# Output of a DFT surrogate for possibly hypothetical materials (not first-principles results)

Q: What does ML-r²SCAN+rVV10 give for the 1L BiOBr/Tl(0001) interface?
A: The unrelaxed work of separation is 0.34 J/m².